formula, functional, unrelaxed W_sep [J m-2]
monolayer WSi2N4/Ga(010), ML-r²SCAN+rVV10, 0.26
monolayer arsenene/Zn(10-10), ML-r²SCAN+rVV10, 0.41
monolayer PtSe2 on ZrC(100), ML-r²SCAN+rVV10, 0.78
monolayer WSSe (Se side down)/HfTe2, ML-r²SCAN+rVV10, 0.27
monolayer MoSe2/NiAl(110), ML-r²SCAN+rVV10, 0.74
monolayer BiOCl/Tl(10-10), ML-r²SCAN+rVV10, 0.30
monolayer MoSe2/NiTe2, ML-r²SCAN+rVV10, 0.30
monolayer TiS3/Td-WTe2, ML-r²SCAN+rVV10, 0.30